Surrogate-model predictions (not calculations)

| Crystal | Space group | Case | Method | Remark | Result |
|---|---|---|---|---|---|
| R-3 CaPtF6(01-12) on P3121 B2O3(01-11) | - | - | ML-r2SCAN+rVV10 with HSE06 band edges | - | ΔEv (CaPtF6 relative to B2O3) 0.11 eV |
| Cu1 In2 Zr1 | P4/nmm | neutral In-site vacancy, In-rich conditions | ML-r²SCAN | - | ΔEf 1.55 eV |
| Y2O3 | P21/c | (21-2) surface, from the bulk band edges | ML-HSE | - | VBM depth below vacuum 6.74 eV |
| MgZnSe2 | I-42d | - | ML-r²SCAN | without LO-TO splitting | top zone-centre optical mode 292 cm^-1 |
| Cl9 Cs3 Ru2 | P63/mmc | - | ML-r2SCAN+rVV10 | - | hole mass 10.0 m_0 |
| Ag1 S2 Sb1 | C2/c | Sr on the Ag site | ML-HSE | further charges may be stable | (+/0) thermodynamic transition level above the valence band edge 1.87 eV |
| KPd2O3 | R-3m | (0001) surface | ML-r²SCAN | - | VBM depth below vacuum 1.24 eV |
| Ba3La3AsO10 | C2 | Cu on La's site, in the growth that favours it most | ML-r2SCAN with HSE06 band edges | further charges may be stable | defect formation energy E^f for a mid-gap Fermi level 0.72 eV |
| bilayer ZrCl2 | - | - | ML-r2SCAN+rVV10 | this method failed a lab check | work of separation 0.251 J/m² |
| As1 Li1 Yb1 | Pnma | neutral Li-site vacancy, Li-rich conditions | ML-r²SCAN | - | ΔEf 0.78 eV |
| film of V(110) on SnO2(100) (rutile structure) | - | - | ML-r2SCAN+rVV10 | this method failed a lab check | work of separation 4.67 J/m² |
| F8 K2 Zn3 | C2/m | - | ML-r²SCAN | - | ΔEf -2.72 eV atom⁻¹ |
| V3Pd on 4H-SiC(000-1) | - | - | ML-r²SCAN | - | interface energy E_int 1.43 J/m² |
| InWO4 | C2/m | In vacancy | ML-r2SCAN with HSE06 band edges | further charges may be stable | (+/0) thermodynamic transition level above the valence band edge 0.75 eV |
| hcp Mo | - | copper dissolved at low concentration | ML-r²SCAN | - | solution enthalpy referenced to the pure solute element 0.94 eV |
| film of Cr(110) (Im-3m) on LiBr(100) (Fm-3m) | - | - | ML-r2SCAN+rVV10 with HSE06 band edges | this method failed a lab check | Schottky barrier height for electrons 1.84 eV |
| Bi2 O2 Te1 | R-3m | Te_O + O_Te antisite pair, charge: 0 | ML-r2SCAN+rVV10 | - | swap energy ΔE_swap for two nearby atoms 4.97 eV |
| Ag1 Al1 Ge2 S6 | R3 | - | ML-HSE | - | estimated band-gap energy 2.50 eV |
| O5 Sn1 Ti2 | P21/c | neutral O-site vacancy, O-rich conditions | ML-r²SCAN | - | ΔEf 4.98 eV |
| glassy Ba0.55Hf0.45O0.71N0.493 | - | - | ML-r2SCAN with HSE06's shift | a learned potential made the glass; this method failed a lab check | estimated Tauc band gap 3.02 eV |
| amorphous Ge53Si12Se35 | - | - | ML-r²SCAN | a learned potential made the glass | ε(0) 17.5 |
| film of Ni(001) on AlN(10−10) (wurtzite structure) | - | - | ML-r2SCAN+rVV10 with HSE06 band edges | - | Schottky barrier height for electrons 3.22 eV |
| Bi1 Mn2 O7 Te1 | P2 | - | ML-r2SCAN+U | - | estimated band-gap energy 1.63 eV |
| bilayer AlGeTe3 | - | - | ML-r2SCAN+rVV10 | this method failed a lab check | work of separation 0.249 J/m² |
| Ge1 S8 Te8 Zn14 | P-4m2 | - | ML-r2SCAN and r2SCAN+rVV10 | - | high-frequency dielectric constant ε∞ 7.18 |
| glassy (In2O3)0.379(SnO2)0.317(SiO2)0.221(ZnO)0.083 | - | - | ML-r²SCAN | a learned potential made the glass | ε(0) 13.7 |
| monolayer MoSSe (Se side down) on graphite | - | - | ML-r2SCAN+rVV10 | - | rigid work of separation 0.33 J/m² |
| P63/mmc CuS(0001) on C2/c BVO4(110) | - | - | ML-r2SCAN+rVV10 | this method failed a lab check | work of separation 0.65 J/m² |
| film of CuPd(110) on WO3(001) (monoclinic tungsten trioxide structure) | - | - | ML-r2SCAN+rVV10 with HSE06 band edges | - | Schottky barrier height for electrons 0.31 eV |
| Cr1 P2 S7 Tl1 | C2 | N at an interstitial site | an ML model of the study of a defect (r2SCAN+rVV10, against HSE06's band edges) | further charges may be stable | defect formation energy at mid-gap under the most favorable growth conditions 2.29 eV |
| Al2 Fe1 S4 | Fd-3m | Ta on the Fe site | ML-HSE | further charges may be stable | (+/0) thermodynamic transition level above the valence band edge 1.68 eV |
| Na2Li2SeS | Fm-3m | - | ML-r2SCANh | - | high-frequency dielectric constant ε∞ 3.67 |